1. Co2CaSi2 (space group #139): ML-DFT-r2SCAN resistivity times mean free path along worst axis 19 ×10⁻¹⁶ Ω m²
2. Zn6Ni6La (space group #71): ML-DFT-r2SCAN (remark: probably metallic, and in good metals electrons carry most of the heat) minimum lattice thermal conductivity 0.9 W/(m K)
3. Ga(010)/δ-MoN-type MoN(10−10) interface: ML-r2SCAN+rVV10 (remark: this method failed a lab check) work of adhesion (at most twice the metal's surface energy) 1.8 J/m²
4. CoHf5LaSi2 (space group #160): ML-DFT-r2SCAN states at the Fermi level 0.8 per eV per atom